crystal  space group  case  method  remark  formation energy with Fermi level in mid gap [eV]
MgOsH8  I-4  Al on Mg's site, in the growth that favours it most  ML-r2SCAN with HSE06 band edges  further charges may be stable  0.74